Estimated by a model fitted to DFT

Fm-3m KH(100) with a P213 CoSi(100) overlayer by estimated r2SCAN+rVV10 (remark: this method failed a lab check: work of separation) → ideal work of separation (W_sep) 0.76 J/m²
I41/a BaAu2O4(100) with a Pnma Pt2Ge3(100) overlayer by estimated r2SCAN+rVV10 (remark: this method failed a lab check: work of separation) → ideal work of separation (W_sep) 2.82 J/m²